Calculated results with some random noise added

{"compound": "monoclinic HfO2", "space_group": "P21/c", "system": "defect pair of a Ca dopant on a Hf site and a W dopant on a Hf site", "method": "approximate HSE06", "trap level Et − Ev (2-/-) [eV]": 4.32}
{"compound": "theta-Al2O3", "system": "defect pair of an Al monovacancy and H in an interstitial position", "method": "approximate HSE06", "trap level Et − Ev (2-/-) [eV]": 1.86}
{"compound": "BN", "space_group": "F-43m", "system": "S on N's site next to Si on B's site", "method": "approximate HSE06", "trap level Et − Ev (+/2+) [eV]": 3.7}
{"compound": "β-Ga2O3", "space_group": "C2/m", "system": "defect pair of a Be dopant on a Ga site and a Zn dopant on a Ga site", "method": "approximate HSE06", "trap level Et − Ev (2-/-) [eV]": 1.64}
{"compound": "gallium nitride GaN", "system": "defect pair of H in an interstitial position and a native N interstitial", "method": "approximate HSE06", "trap level Et − Ev (0/+) [eV]": 1.49}
{"compound": "β-Si3N4", "space_group": "P63/m", "system": "defect pair of a P dopant on a Si site and a Si monovacancy", "method": "approximate HSE06", "remark": "the host may rearrange around P_Si–v_Si(0); the host may rearrange around P_Si–v_Si(-1); P_Si–v_Si can rearrange into a lower defect", "trap level Et − Ev (-/0) [eV]": 1.31}
{"compound": "4H-SiC", "system": "defect pair of a Cl dopant on a C site and a P dopant on a Si site", "method": "approximate HSE06", "trap level Et − Ev (0/+) [eV]": 2.16}
{"compound": "baddeleyite (ZrO2)", "system": "defect pair of a La dopant on a Zr site and H in an interstitial position", "method": "approximate HSE06", "remark": "the host may rearrange around La_Zr–H_i(+2)", "trap level Et − Ev (+/2+) [eV]": 0.72}